Estimates, from a fitted model

compound | ML-estimated atomic volume Ω [Å³]
C4H5ON2PCl, 11.59
Co7V6H4O24, 11.01
RbYO2, 16.95
Co3Al3Be0.06Ni0.94Si2, 12.02
SrGa2As2H2O10, 11.39
FH7WSn3O2Br6, 19.68
TaPb2Se2ClO8, 16.42
rubidium metatitanate, 18.71
B2H13O5F9, 9.33
LiMgPH12O10, 8.68
Zn4TeSe2O, 20.9
Li3YSi2O7, 11.15
AgBaAsO4, 15.92
HfTa0.05Al0.95Pd2, 16.07
KTiH2Se2O9, 13.26
MgCa3Nb2O9, 11.96
Ta3S12Rh, 21.1
Mn2SnPt, 16.21
YbH2Cl0.6Br0.4O2, 12.04
NaH3PtC7O3F, 12.87
BiFeO5Pd2, 12.39
SrMg2BO3F3, 11.71
RbAlAu, 29.2
K3AgC4N4O4 (No. 14), 16.84
ZrZn3H6C6N9F7 (No. 8), 12.60
RbSrV3Fe2O12, 14.26
Pr2H, 24.3
Bi4AsBrO8, 16.73
SmB0.7P0.3Pd3, 15.25
YbO3Cl, 15.28
Yb2BeV4O14, 13.12
Rb0.05Na0.95I, 34.8